Neural-network predictions for possibly hypothetical materials (not simulated directly):

Calculations on the fcc Pt(100)/orthorhombic As2SO6(001) interface with ML-r²SCAN+rVV10 with HSE06 band edges (remark: this method failed a lab check) yield an electron Schottky barrier of 2.9 eV.
With ML-r²SCAN+rVV10 with HSE06 band edges, we obtain for the cubic SrTl(111)/hexagonal perovskite Ba5Ta4O15(0001) interface, fit 2 (remark: this method failed a lab check) an electron Schottky barrier of 0.3 eV.
Calculations on P63/mmc Ti2InN(0001) on P63mc CdSe(0001)A with ML-r²SCAN+rVV10 with HSE06 band edges (remark: this method failed a lab check) yield an electron Schottky barrier of -0.2 eV.
With ML-r²SCAN+rVV10 with HSE06 band edges, we obtain for Im-3m Mo(100) on Pnnm InS(010) (remark: this method failed a lab check) an electron Schottky barrier of 0.8 eV.
Calculations on the monoclinic MoO2(10-1)/tetragonal CdSnP2(110) interface, fit 2 with ML-r²SCAN+rVV10 with HSE06 band edges (remark: this method failed a lab check) yield an electron Schottky barrier of 0.5 eV.
With ML-r²SCAN+rVV10 with HSE06 band edges, we obtain for the rhombohedral Zr3O(0001)/tetragonal BaSrTi2O6(100) [perovskite (110)] interface (remark: this method failed a lab check) an electron Schottky barrier of 0.0 eV.
Calculations on the rhombohedral Ti8C5(01-12)/α-GaGeTe(0001) interface with ML-r²SCAN+rVV10 with HSE06 band edges (remark: this method failed a lab check) yield an electron Schottky barrier of 0.3 eV.
Calculations on Fm-3m Pt(111) on Pm-3m CsHgF3(110) with ML-r²SCAN+rVV10 with HSE06 band edges (remark: this method failed a lab check) yield an electron Schottky barrier of 0.7 eV.